Predictions of a model fitted to DFT for real and hypothetical materials.

formula	symmetry	case	functional	result
MgMnScO4	No. 166	-	ML-r²SCAN+U shifted to the HSE06 gap	static electronic birefringence 0.156
Ag4Zn4In	No. 139	-	ML-r²SCAN	ρ·λ 10.1 ×10⁻¹⁶ Ω m²
Rb2AgAuCl6	No. 139	-	ML-r²SCAN+rVV10	effective mass of holes in the a–b plane 0.313 mₑ
SrAl2Br8	No. 13	-	ML-r²SCAN+rVV10	estimated min. direct gap (incl. SOC) 4.75 eV
Ba2SrIrO6	No. 225	-	ML-HSE	birefringence Δn 0.003
La6Ag5Ni	No. 129	-	ML-r²SCAN	optical dielectric constant (imaginary part, 633 nm) 14.1
Cu5AuZn4	No. 123	-	ML-r²SCAN	C66 86.4 GPa
OsAl3	No. 136	-	ML-r²SCAN shifted to the HSE06 gap	ordinary refractive index at 589 nm 4.31
CuCd2AlSe4(101) surface	No. 121	from the bulk band edges	ML-HSE	EA 4.22 eV
FeV8	No. 139	-	ML-r²SCAN	ρ·λ 7.2 ×10⁻¹⁶ Ω m²
BaMnGeS4	No. 43	300 K	ML-r²SCAN+rVV10	50% thermal conductivity accumulation frequency 30.6 cm⁻¹
tetragonal NbAs(103)/cubic CoAl(110) interface	-	-	ML-r²SCAN+rVV10	work function difference (film minus the substrate) -0.14 eV